# Surrogate-model predictions for possibly hypothetical materials (not calculations)

ML-r2SCAN+rVV10 shifted to the HSE06 gap run on C14H4Cl10 in P-1 finished: photovoltaic efficiency limit of a 0.5 μm film from direct optical transitions = 0.0 %
ML-hybrid DFT (HSE06) run on C12H16OGe in P1 finished: predicted band gap with SOC = 4.64 eV
ML-DFT (r2SCAN) run on AsCd2FO4 in Cc finished: E_coh = 3.79 eV/atom
ML-DFT (r2SCAN) run on Al3Cu2Zr2 in Cmcm finished: spectral extent of optical hyperbolicity = 0.000 eV
ML-r2SCAN+rVV10 run on Sb2Sr2Zn in Cmc21 finished: 33 component of the elastic stiffness tensor in Voigt notation = 40 GPa
ML-r2SCAN+rVV10 shifted to the HSE06 gap run on Ac3TbCe4H8I16 in I4mm finished: absorption threshold for vertical transitions at α = 1 μm⁻¹ = 3.67 eV
ML-DFT (r2SCAN) run on AsCuZr2 in P4/mmm finished: universal anisotropy index A^U = 0.86
ML-DFT (r2SCAN) run on HfMnReC2 in I-4m2 finished: 12 component of the elastic stiffness tensor in Voigt notation = 194 GPa
ML-DFT (r2SCAN) run on Fe10LaMg2Pd7Sc12 in P-3m1 finished: reflectivity (550 nm) = 51.0 %
ML-r2SCAN+rVV10 shifted to the HSE06 gap run on C22H36CoN6O12 in P-1 finished: linear absorption coefficient (direct transitions, 589 nm) = 0.0 per μm
ML-r2SCAN+rVV10 run on Br6K2Po in I4/m finished: mh* (ab plane) = 2.82 m0
ML-DFT (r2SCAN) run on LaPtCoSi2 in I-4m2 finished: mean-field ordering temperature = 370 K